Estimates for ideal, clean interfaces

formula	theory	remark	result
tetragonal Hf3Si2(100)/cubic TaC(100)	ML-predicted r2SCAN+rVV10	-	work of separation (WoS) 2.83 J m-2
I4/mmm Mn2Au(001) on P6/mmm TaB2(10-11)	ML-predicted r2SCAN+rVV10	-	work of separation (WoS) 3.53 J m-2
cubic NbN(100)/cubic YbHg(100)	ML-predicted r2SCAN+rVV10	-	work of separation (WoS) 2.05 J m-2
orthorhombic ThS2(001)/tetragonal Ba2PbO4(001)	ML-predicted r2SCAN+rVV10	-	work of separation (WoS) 1.6 J m-2
Pnma ZrPtGe(100) on Pmn21 Cu2HgSiS4(010)	ML-predicted r2SCAN+rVV10	this method failed a lab check: work of separation	work of separation (WoS) 2.31 J m-2
Cmcm YGe(001) on Pm-3n Nb3Pt(110)	ML-predicted r2SCAN+rVV10	-	work of separation (WoS) 2.99 J m-2
orthorhombic FeB(110)/trigonal Ge3N4(10-10)	ML-predicted r2SCAN+rVV10	this method failed a lab check: work of separation	work of separation (WoS) 2.64 J m-2
In(101) on Sc-ended ScB2(11−21) (aluminium diboride structure)	ML-predicted r2SCAN+rVV10	this method has passed no lab check, and failed one on pairs that react	interfacial cleavage energy 1.8 J m-2
film of Sr(111) on orthorhombic perovskite-structured LaInO3(001)	ML-predicted r2SCAN+rVV10	this method failed a lab check: a work of adhesion's change between two substrates	interfacial cleavage energy 2.33 J m-2
tetragonal SrO2(001)/tetragonal Zr3GeO8(001)	ML-predicted r2SCAN+rVV10	-	work of separation (WoS) 1.04 J m-2
I4/mcm Mo2B(001) on Pm-3m KTaO3(100)	ML-predicted r2SCAN+rVV10	this method failed a lab check: work of separation	work of separation (WoS) 1 J m-2
hexagonal TiB2(10-12)/cubic BN(110)	ML-predicted r2SCAN+rVV10	this method failed a lab check: work of separation	work of separation (WoS) 1.78 J m-2
P4/mbm Nb3Si2(111) on Cmcm ScGe2(010)	ML-predicted r2SCAN+rVV10	-	work of separation (WoS) 3.36 J m-2
orthorhombic Ti6Ge5(010)/orthorhombic YScO3(100)	ML-predicted r2SCAN+rVV10	this method failed a lab check: work of separation	work of separation (WoS) 1.83 J m-2
film of Na(110) on C-terminated antiperovskite-structured Ti3AlC(111)	ML-predicted r2SCAN+rVV10	this method has passed no lab check, and failed one on pairs that react	interfacial cleavage energy 1.48 J m-2
hexagonal WN(0001)/orthorhombic CsS(010)	ML-predicted r2SCAN+rVV10	this method failed a lab check: work of separation	work of separation (WoS) 1.67 J m-2
hexagonal Ru(0001)/TaN(11-20) (P-62m)	ML-predicted r2SCAN+rVV10	-	work of separation (WoS) 3.09 J m-2
cubic PdSb2(111)/cubic HoTl(111)	ML-predicted r2SCAN+rVV10	-	work of separation (WoS) 2.71 J m-2
tetragonal WSi2(001)/hexagonal TaB2(10-11)	ML-predicted r2SCAN+rVV10	-	work of separation (WoS) 2.71 J m-2
orthorhombic CsPbBr3(010)/cubic PrN(100)	ML-predicted r2SCAN+rVV10	-	work of separation (WoS) 0.6 J m-2
cubic YIr2(100)/monoclinic BiO2(100)	ML-predicted r2SCAN+rVV10	this method failed a lab check: work of separation	work of separation (WoS) 4.96 J m-2
hexagonal MoN(10-10)/cubic LiH(100)	ML-predicted r2SCAN+rVV10	this method failed a lab check: work of separation	work of separation (WoS) 1.47 J m-2
rhombohedral LiPb(11-20)/orthorhombic Sr3SiO(010)	ML-predicted r2SCAN+rVV10	this method failed a lab check: work of separation	work of separation (WoS) 0.82 J m-2
W(110) (Pm-3n)/hexagonal WSe2(0001)	ML-predicted r2SCAN+rVV10	this method failed a lab check: work of separation	work of separation (WoS) 1.14 J m-2
hexagonal NiSb(10-11)/cubic KMgF3(100)	ML-predicted r2SCAN+rVV10	this method failed a lab check: work of separation	work of separation (WoS) 0.67 J m-2
I41/amd WB(112) on Pm-3m ZrRh3(100)	ML-predicted r2SCAN+rVV10	-	work of separation (WoS) 4.73 J m-2
orthorhombic NbB(001)/orthorhombic Ga(100)	ML-predicted r2SCAN+rVV10	-	work of separation (WoS) 3.03 J m-2
rhombohedral RbNdO2(0001)/monoclinic ZrO2(110)	ML-predicted r2SCAN+rVV10	-	work of separation (WoS) 0.43 J m-2
Pm-3m SmRh(110) on Cmce Ga(111)	ML-predicted r2SCAN+rVV10	-	work of separation (WoS) 2.45 J m-2
tetragonal InGaAs2(112) [zincblende (110)]/SiO2(100) (P4_12_12)	ML-predicted r2SCAN+rVV10	-	work of separation (WoS) 1.46 J m-2
P-6m2 WN(10-10) on Fm-3m ScS(100)	ML-predicted r2SCAN+rVV10	-	work of separation (WoS) 2.12 J m-2
cubic ZrN(100)/orthorhombic AlGaN2(010) [wurtzite (10-10)]	ML-predicted r2SCAN+rVV10	this method failed a lab check: work of separation	work of separation (WoS) 1.84 J m-2